ZrGeTe3S (Cmc21) by ML-r²SCAN+rVV10 shifted to the HSE06 gap -> RI at 589 nm (along c) 4.12
monoclinic Li2SnF6 (P21/c) by ML-r²SCAN+U shifted to the HSE06 gap -> RI at 589 nm (along c) 1.44